Estimates from a network trained on simulations for real and hypothetical materials.

Calculations on ZrNbMn2 [#225] with ML-DFT-r2SCAN yield a predicted E_gap of 0.0 eV.
Calculations on amorphous Si17.5Al11.1Sr11.1O54.8N5.4 with an ML model of a learned potential yield a ρ of 3.2 g cm⁻³.
With ML-r²SCAN+rVV10 with HSE06 band edges, we obtain for the Li2O(111)/Cd(0001) interface a φ_Bn of 4.7 eV.
With an ML model of a dielectric-dependent hybrid + spin-orbit coupling, we obtain for the BiAlxSc1−xO3 (x = 0.5)/PbTiO3 heterojunction, pseudomorphic on LaGaO3(001) (remark: this method failed a lab check) a valence band offset (BiAl0.5Sc0.5O3 relative to PbTiO3) of -0.4 eV.
With ML-r²SCAN+rVV10, we obtain for the (110) surface of SrLa2GaN [P4/mmm] a surface energy per unit area of 0.9 J m⁻².
With ML-DFT-r2SCAN, we obtain for ZnFe2Bi2WO10 [#33] a ΔE_f of -1.7 eV/atom.
Calculations on amorphous Ga22.9Y14.2Ca6O47.2N9.7 with ML-r²SCAN with HSE06's shift (remark: a learned potential made the glass; this method failed a lab check) yield a predicted optical band gap (Tauc) of 3.6 eV.
With ML-r²SCAN+rVV10 with HSE06 band edges, we obtain for Ir(111) [Fm-3m] on a CaGa2As2(11-20) [R-3m] substrate (remark: this method failed a lab check) a φ_Bn of 0.7 eV.
With an ML model of an optimally tuned hybrid with spin-orbit coupling, we obtain for Tl2MgSnS4 [#121] a predicted E_gap of 1.8 eV.
With ML-r²SCAN and r²SCAN+rVV10, we obtain for La3YSc3BiS12 [#2] a static ε_r of 23.
With ML-DFT-r2SCAN, we obtain for Zn2Ta2O7 [#14] an ε_∞ (r2SCAN) of 4.6.
Calculations on amorphous Ta18.3Al14.4O67.3 with ML-r²SCAN+rVV10 (remark: a learned potential made the glass) yield an energy of formation of -3.1 eV/atom.
Calculations on amorphous Si19.2Y9.1Te6.6O65.2 with ML-DFT-r2SCAN (remark: a learned potential made the glass) yield a static dielectric constant ε_0 of 9.
Calculations on Ni2Sc2O5 [#33] with ML-DFT-HSE06 yield a predicted E_gap of 4.4 eV.
Calculations on the In0.4375Ga0.5625As0.9375Sb0.0625/In0.75Ga0.25As0.5625Sb0.4375 heterojunction, pseudomorphic on GaAs0.1875Sb0.8125(001) with ML-HSE06 + spin-orbit coupling (remark: this method failed a lab check) yield a conduction band offset (In0.75Ga0.25As0.5625Sb0.4375 relative to In0.4375Ga0.5625As0.9375Sb0.0625) of 0.2 eV.
Calculations on MgCdZnO3 [#4] with ML-PBEsol+U (remark: without LO-TO splitting) yield a highest phonon wavenumber at q = 0 (without LO–TO splitting) of 563 1/cm.
Calculations on the Sn-terminated Zr2SnC(0001)/Pt(001) interface with ML-r²SCAN+rVV10 (remark: this method failed a lab check) yield an interfacial work of separation of 4.3 J m⁻².
Calculations on monolayer MoSi2N4 supported on Nb(110) with ML-r²SCAN+rVV10 with HSE06 band edges (remark: this method failed a lab check) yield a φ_Bn of 0.1 eV.
With ML-DFT-HSE06, we obtain for Cu8Si15TaO40 [#1] a predicted E_gap of 2.1 eV.
With ML-HSE06 + spin-orbit coupling, we obtain for the InxGa1−xAs (x = 0.625)/InAs1−xPx (x = 0.6875) heterojunction, pseudomorphic on GaAs(001) (remark: this method failed a lab check) a valence band offset (In0.625Ga0.375As relative to InAs0.3125P0.6875) of 0.3 eV.
With ML-DFT-r2SCAN, we obtain for the B impurity in Au at T = 600 K a GB segregation free energy of -0.2 eV.
Calculations on Ca(ClO3)2·H2O [P21/c] with ML-r²SCAN0 yield a static ε_r of 5.4.
With ML-DFT-r2SCAN, we obtain for a largely disordered LuTi gate on amorphous ZrO2, interfacial oxygen 7 nm⁻² (remark: a learned potential made the glass; this method failed a lab check) an effective workfunction Φ_eff of 3.4 eV.
With ML-r²SCAN+rVV10, we obtain for LiIn2PS2 [#119] (temperature: 300) a mean κ_lat at 300 K with no phonon–isotope scattering (r2SCAN phonon BTE) of 15 W/mK.
Calculations on a (11-20)-oriented surface of AuRhF6 [#148] with ML-DFT-r2SCAN yield an ionisation energy of 7.8 eV.
With ML-r²SCAN+rVV10, we obtain for a LaMg3(111) [Fm-3m]/MoTe2(0001) [P63/mmc] stack (remark: this method failed a lab check) an interfacial work of separation of 0.9 J m⁻².
With ML-DFT-r2SCAN, we obtain for Cs2W3O8(SeO3)2 [#2] a hole effective mass of 9 m0.
Calculations on Mg3Nb2Cr3O10 [#198] with ML-DFT-r2SCAN yield an effective mass of electrons of 8 m0.
With ML-DFT-HSE06, we obtain for a (10-11)-oriented surface of Y3ScZn4O10 [#148] (from the bulk band edges) an ionisation energy of 6.5 eV.
Calculations on amorphous Al15.9Nb15.3La2.7O66.1 with ML-r²SCAN+rVV10 (remark: a learned potential made the glass) yield an energy of formation of -3.1 eV/atom.
With ML-DFT-r2SCAN, we obtain for ZnInAlGeN4 [I-4] (temperature: 300) a mean κ_lat at 300 K with no phonon–isotope scattering (r2SCAN phonon BTE) of 52 W/mK.
Calculations on a (10-14)-oriented surface of La4PtCAu2 [#166] with ML-DFT-r2SCAN yield a WF of 2.7 eV.